Predictions of a model fitted to DFT for known or invented materials (not first-principles results)

P4/nmm CaHI(001) on R-3m RbLuS2(10-11), fit 3 was studied in ML-r²SCAN+rVV10 with HSE06 band edges, where its valence band offset ΔEv (positive if lower in RbLuS2) equals -1.30 eV. Within ML-r²SCAN+rVV10 with HSE06 band edges, a R-3c chromia(0001)/Fm-3m rubidium hexachlorostannate (111) heterostructure is found to have a valence band offset ΔEv (positive if lower in Rb2SnCl6) of 1.71 eV. Within ML-r²SCAN+rVV10 with HSE06 band edges, a Fm-3m potassium hydride (100)/P4mm barium titanate (210) heterostructure is found to have a valence band offset ΔEv (positive if lower in BaTiO3) of 0.33 eV. Within ML-r²SCAN+rVV10 with HSE06 band edges, a Fddd scandium(III) sulfide (001)/Pn-3m cuprous oxide (111) heterostructure, coincidence cell 2 is found to have a valence band offset ΔEv (positive if lower in Cu2O) of -0.50 eV. a Pnma cesium lead bromide (010)/Pm-3m barium zirconate (100) heterostructure was studied in ML-r²SCAN+rVV10 with HSE06 band edges, where its valence band offset ΔEv (positive if lower in BaZrO3) equals 2.29 eV. Within ML-r²SCAN+rVV10 with HSE06 band edges, a P3m1 CuScS2(11-20)/Fd-3m zinc gallate (110) heterostructure is found to have a valence band offset ΔEv (positive if lower in ZnGa2O4) of 3.05 eV. a P-4m2 CdZnTe2(100) [zincblende (110)]/Fm-3m magnesium silicide (110) heterostructure was studied in ML-r²SCAN+rVV10 with HSE06 band edges, where its valence band offset ΔEv (positive if lower in Mg2Si) equals -0.79 eV. Within ML-r²SCAN+rVV10 with HSE06 band edges, P-4m2 HgCdTe2(100) [zincblende (110)] on I-42m Zr3GeO8(001) is found to have a valence band offset ΔEv (positive if lower in Zr3GeO8) of 3.45 eV. Within ML-r²SCAN+rVV10 with HSE06 band edges, a Pm-3m potassium tantalate (110)/P6_322 CaTa4O11(10-12) heterostructure is found to have a valence band offset ΔEv (positive if lower in CaTa4O11) of -0.14 eV. a P2_1/c neodymium disulfide (011)/I-42d copper aluminum disulfide (110) heterostructure, coincidence cell 2 was studied in ML-r²SCAN+rVV10 with HSE06 band edges (remark: 4f levels left out), where its valence band offset ΔEv (positive if lower in CuAlS2) equals 0.18 eV. a R-3c lanthanum aluminate (0001)/P6_3cm gadolinium indate (10-10) heterostructure was studied in ML-r²SCAN+rVV10 with HSE06 band edges (remark: 4f levels left out), where its valence band offset ΔEv (positive if lower in GdInO3) equals -0.24 eV. Within ML-r²SCAN+rVV10 with HSE06 band edges, P-1 Nb2Se9(001) on P4mm BaTiO3(110) is found to have a valence band offset ΔEv (positive if lower in BaTiO3) of 1.76 eV.